{"compound": "CaSbMnF₆", "space_group": "P4₂nm, tetragonal", "system": "at 300 kelvin", "method": "ML-r2SCAN+U", "lattice thermal conductivity in 100 nm grains [W/(m K)]": 1.17}
{"compound": "CdP₂", "space_group": "P-1, triclinic", "system": "at 300 kelvin", "method": "ML-r2SCAN+rVV10", "lattice thermal conductivity in 100 nm grains [W/(m K)]": 2.11}
{"compound": "TiSn2RhO6", "space_group": "R3", "system": "at 300 K", "method": "ML-r2SCAN", "lattice thermal conductivity in 100 nm grains [W/(m K)]": 3.18}
{"compound": "Sr₃PdSb₂", "space_group": "Pnma, orthorhombic", "system": "at 300 kelvin", "method": "ML-r2SCAN", "lattice thermal conductivity in 100 nm grains [W/(m K)]": 0.87}
{"compound": "Ac₂Sm₂N₂O₃", "space_group": "P-1, triclinic", "system": "at 300 kelvin", "method": "ML-r2SCAN", "lattice thermal conductivity in 100 nm grains [W/(m K)]": 2.80}
{"compound": "ordered In₀.₁₂₅Al₀.₈₇₅Sb", "space_group": "Pmn2₁, orthorhombic", "system": "at 300 kelvin", "method": "ML-r2SCAN+rVV10", "lattice thermal conductivity in 100 nm grains [W/(m K)]": 7.1}
{"compound": "BaSrMgSb₂", "space_group": "Cmc2₁, orthorhombic", "system": "at 300 kelvin", "method": "ML-r2SCAN+rVV10", "lattice thermal conductivity in 100 nm grains [W/(m K)]": 1.38}
{"compound": "Pr₂PbS₅", "space_group": "Pbam, orthorhombic", "system": "at 300 kelvin", "method": "ML-r2SCAN", "lattice thermal conductivity in 100 nm grains [W/(m K)]": 1.70}
{"compound": "Re₄O₉Cl₈", "space_group": "P-1, triclinic", "system": "at 300 kelvin", "method": "ML-r2SCAN+rVV10", "lattice thermal conductivity in 100 nm grains [W/(m K)]": 0.56}
{"compound": "Na₄CuGeAs₃", "space_group": "P3m1, trigonal", "system": "at 300 kelvin", "method": "ML-r2SCAN+rVV10", "lattice thermal conductivity in 100 nm grains [W/(m K)]": 1.24}
{"compound": "SnTaV₂O₆", "space_group": "P1, triclinic", "system": "at 300 kelvin", "method": "ML-r2SCAN+U", "lattice thermal conductivity in 100 nm grains [W/(m K)]": 2.69}
{"compound": "CaMg₄Zn₄SbN₅", "space_group": "P2, monoclinic", "system": "at 300 kelvin", "method": "ML-r2SCAN", "lattice thermal conductivity in 100 nm grains [W/(m K)]": 2.79}
{"compound": "Ba₃Be₂SnH₆", "space_group": "Pnna, orthorhombic", "system": "at 300 kelvin", "method": "ML-r2SCAN", "lattice thermal conductivity in 100 nm grains [W/(m K)]": 1.70}
{"compound": "AgBiF4", "space_group": "P3121", "system": "at 300 K", "method": "ML-r2SCAN", "lattice thermal conductivity in 100 nm grains [W/(m K)]": 0.92}
{"compound": "Sb₂Se₅", "space_group": "Pmmn, orthorhombic", "system": "at 300 kelvin", "method": "ML-r2SCAN", "lattice thermal conductivity in 100 nm grains [W/(m K)]": 0.82}
{"compound": "LiCeTiO₄", "space_group": "P4/nmm, tetragonal", "system": "at 300 kelvin", "method": "ML-r2SCAN+U", "lattice thermal conductivity in 100 nm grains [W/(m K)]": 3.72}
{"compound": "BaHfZrSi₃O₁₁", "space_group": "P-1, triclinic", "system": "at 300 kelvin", "method": "ML-r2SCAN", "lattice thermal conductivity in 100 nm grains [W/(m K)]": 2.36}
{"compound": "BiGaCr₂Se₆", "space_group": "P4/nmm, tetragonal", "system": "at 300 kelvin", "method": "ML-r2SCAN", "lattice thermal conductivity in 100 nm grains [W/(m K)]": 2.34}
{"compound": "Bi2OSe2", "space_group": "Cmc21", "system": "at 300 K", "method": "ML-r2SCAN", "lattice thermal conductivity in 100 nm grains [W/(m K)]": 0.85}
{"compound": "BaPr₂ZnO₅", "space_group": "I4/mcm, tetragonal", "system": "at 300 kelvin", "method": "ML-r2SCAN", "lattice thermal conductivity in 100 nm grains [W/(m K)]": 2.30}
{"compound": "InAl2BiSb2", "space_group": "P3m1", "system": "at 300 K", "method": "ML-r2SCAN", "lattice thermal conductivity in 100 nm grains [W/(m K)]": 6.2}
{"compound": "RbMg₄Sb₃", "space_group": "P4/mmm, tetragonal", "system": "at 300 kelvin", "method": "ML-r2SCAN+rVV10", "lattice thermal conductivity in 100 nm grains [W/(m K)]": 1.49}
{"compound": "KAgThS₃", "space_group": "Cmcm, orthorhombic", "system": "at 300 kelvin", "method": "ML-r2SCAN+rVV10", "lattice thermal conductivity in 100 nm grains [W/(m K)]": 1.25}
{"compound": "NaHf₂N₃", "space_group": "P-3m1, trigonal", "system": "at 300 kelvin", "method": "ML-r2SCAN", "lattice thermal conductivity in 100 nm grains [W/(m K)]": 8.5}
{"compound": "Tl6TeO6", "space_group": "R-3", "system": "at 300 K", "method": "ML-r2SCAN", "lattice thermal conductivity in 100 nm grains [W/(m K)]": 0.55}
{"compound": "KLiThO₃", "space_group": "Cmcm, orthorhombic", "system": "at 300 kelvin", "method": "ML-r2SCAN+rVV10", "lattice thermal conductivity in 100 nm grains [W/(m K)]": 2.49}
{"compound": "Mn₃B₇Se₁₃F", "space_group": "R3c, rhombohedral", "system": "at 300 kelvin", "method": "ML-r2SCAN+U", "lattice thermal conductivity in 100 nm grains [W/(m K)]": 2.34}
{"compound": "KLiZrSe₃", "space_group": "Cmcm, orthorhombic", "system": "at 300 kelvin", "method": "ML-r2SCAN+rVV10", "lattice thermal conductivity in 100 nm grains [W/(m K)]": 1.34}
{"compound": "Ba5Sb3F", "space_group": "Pm-3n", "system": "at 300 K", "method": "ML-r2SCAN+rVV10", "lattice thermal conductivity in 100 nm grains [W/(m K)]": 0.63}
{"compound": "Ca₃Hf₂O₇", "space_group": "P2₁/c, monoclinic", "system": "at 300 kelvin", "method": "ML-r2SCAN", "lattice thermal conductivity in 100 nm grains [W/(m K)]": 2.25}
{"compound": "LaPrTeSeF₂", "space_group": "C2/c, monoclinic", "system": "at 300 kelvin", "method": "ML-r2SCAN", "lattice thermal conductivity in 100 nm grains [W/(m K)]": 1.91}
{"compound": "SrBr₂", "space_group": "P-3m1, trigonal", "system": "at 300 kelvin", "method": "ML-r2SCAN+rVV10", "lattice thermal conductivity in 100 nm grains [W/(m K)]": 1.60}